Estimated by a model fitted to DFT

surrogate r2SCAN+rVV10 gives a ZrTe$_{5}$ (010) (Cmcm)/MgPd (111) (Pm$\bar{3}$m) junction a work of separation of 1.19 J/m2. surrogate r2SCAN+rVV10 gives a Ti$_{5}$Si$_{3}$ (10$\bar{1}$0) (P6$_{3}$/mcm)/LiCl (100) (Fm$\bar{3}$m) junction (remark: this method failed a lab check: work of separation) a work of separation of 0.77 J/m2. surrogate r2SCAN+rVV10 gives a CoAl (110) (Pm$\bar{3}$m)/CdO (100) (Fm$\bar{3}$m) junction (remark: this method failed a lab check: work of separation) a work of separation of 1.6 J/m2. surrogate r2SCAN+rVV10 gives a RuAl (100) (Pm$\bar{3}$m)/Zr (10$\bar{1}$1) (P6$_{3}$/mmc) junction a work of separation of 6.12 J/m2. surrogate r2SCAN+rVV10 predicts that a Pt (111) (Fm$\bar{3}$m)/Y$_{5}$Ge$_{3}$ (10$\bar{1}$0) (P6$_{3}$/mcm) junction has a work of separation of 4.42 J/m2. surrogate r2SCAN+rVV10 gives a FeNi$_{3}$ (111) (Pm$\bar{3}$m)/GaPO$_{4}$ (0001) (P3$_{1}$21) junction (remark: this method failed a lab check: work of separation) a work of separation of 2.09 J/m2. surrogate r2SCAN+rVV10 predicts that a KInTe$_{2}$ (100) (I4/mcm)/CuI (111)A (F$\bar{4}$3m) junction has a work of separation of 0.36 J/m2. surrogate r2SCAN+rVV10 predicts that a TaN (11$\bar{2}$0) (P$\bar{6}$2m)/Tc (0001) (P6$_{3}$/mmc) junction has a work of separation of 3.48 J/m2. surrogate r2SCAN+rVV10 predicts that a SrMoO$_{4}$ (101) (I4$_{1}$/a)/AlInN$_{2}$ (010) (Pmc2$_{1}$) [wurtzite (10-10)] junction has a work of separation of 0.88 J/m2. surrogate r2SCAN+rVV10 predicts that Fm-3m CoSi2(111) on Im-3m W(110) has a work of separation of 4.49 J/m2. surrogate r2SCAN+rVV10 gives Pm-3n V3Sn(110) on P213 PtAl(110) a work of separation of 5.3 J/m2. surrogate r2SCAN+rVV10 gives a NaLuS$_{2}$ (0001) (R$\bar{3}$m)/In$_{6}$S$_{7}$ (101) (P2$_{1}$/m) junction a work of separation of 0.64 J/m2.